ML estimates for materials that may not exist (not first-principles results):

HfZr₂CrNi₂S₆ (R3̄m, #166) by ML-r²SCAN -> V/N 17.3 A^3/atom
SmScTa₂Te₄ (P2₁/m, #11) by ML-r²SCAN -> V/N 25.8 A^3/atom
Sc₆Zn₂₃Ge (Fm3̄m, #225) by ML-r²SCAN -> V/N 15.7 A^3/atom
Ba₂NiGe₂ (Cmmm, #65) by ML-r²SCAN -> V/N 27.8 A^3/atom